Q: What does ML-r²SCAN give for a (131)-oriented Hf6C5 surface (space group C2/m)?
A: The r²SCAN adsorption energy of H is -0.92 eV.